the LaAlO3(10−10)–Ga(010) interface was studied in ML-r2SCAN+rVV10 (remark: this method failed a lab check), where its work of separation equals 0.90 J/m².

Within ML-DFT-r2SCAN, Y2Bi2Te (space group P4/nmm, #129) is found to have a formation energy of -1.09 eV per atom.

the ZrGeTe3(001) surface (space group C2/m, #12) was studied in ML-DFT-r2SCAN, where its surface energy equals 0.04 J/m².

Within ML-r2SCAN+rVV10, the Y4AsS2(023) surface (space group Cmcm, #63) is found to have a surface energy of 1.14 J/m².

Zr6In6N (space group Fd-3m) was studied in ML-DFT-r2SCAN, where its mean linear thermal expansion at 300 K equals 10.6 ppm/K.

Within ML-HSEsol, Cd9Zn2InPSe11 (space group P3m1) is found to have a predicted band gap of 1.27 eV.

a-Ge0.25Sb0.17Te0.13Se0.45 was studied in ML-r2SCAN+D3 (remark: a learned potential made the glass), where its predicted gap without tail states equals 1.36 eV.

Within ML-r2SCAN+rVV10 with HSE06 band edges, the BaF2(111)–CuAu(101) interface is found to have an electron barrier of 3.85 eV.

CoAl(110) on Mo-ended SrMoO3(001) (cubic perovskite structure) was studied in ML-r2SCAN+rVV10 (remark: this method failed a lab check), where its work of separation equals 2.23 J/m².

the TiS3(10-1) surface (space group P2_1/m, #11) (from the bulk band edges) was studied in ML-r2SCAN+rVV10, where its ionization energy equals 5.35 eV.

Within ML-r2SCAN+rVV10, LaY5AuS5 (space group C2/m) is found to have a shear modulus of 48.5 GPa.

ZnRh16Li7 (space group Cm, #8) was studied in ML-DFT-r2SCAN, where its bulk modulus equals 170 GPa.

Within ML-r2SCAN+U, Co3MgFe2(CO3)6 (space group P-1, #2) is found to have a bulk modulus of 115 GPa.

Within ML-r2SCAN+rVV10, MgPtS3 (space group R-3, #148) is found to have a shear modulus of 41.1 GPa.

Within ML-DFT-HSE06, a S-on-Y antisite defect (S_Y) in Ba2Y2S5 (space group Pnma, #62) (remark: further charges may be stable) is found to have a transition level above valence band (0/-1) of 1.09 eV.

the BiSc0.25Al0.75O3/NaSbO3 heterojunction, strained to LSAT (001) was studied in an ML model of a dielectric-dependent hybrid with spin–orbit coupling (remark: this method failed a lab check), where its electron barrier from the first layer into the second equals -1.11 eV.

Within ML-DFT-r2SCAN, the Ta6CN3(011) surface (space group Pnma, #62) is found to have a surface energy of 2.77 J/m².

Sc18LaO6Ti11 (space group Pmm2, #25) was studied in ML-DFT-r2SCAN, where its bulk modulus equals 91 GPa.

Within ML-RPBE, the SnAl4(110) surface (space group Im-3m, #229) is found to have an adsorption energy of H by RPBE of 0.10 eV.

the Bi2ZrO5(100) surface (space group Pnma, #62) (from the bulk band edges) was studied in ML-DFT-HSE06, where its ionization energy equals 5.59 eV.

Within ML-DFT-PBEsol, the Zr4N3(100) surface (space group I4/mmm, #139) is found to have a work function of 2.82 eV.

a-Ga0.04Ge0.06Sb0.19Se0.71 was studied in ML-r2SCAN+D3 (remark: a learned potential made the glass), where its formation energy equals -0.14 eV/atom.

Within ML-DFT-HSE06, LiMgMn2GaO5 (space group P2_1, #4) is found to have a predicted band gap of 2.76 eV.

the CuAl3Se(01-18) surface (space group R-3m, #166) was studied in ML-DFT-r2SCAN, where its surface energy equals 0.54 J/m².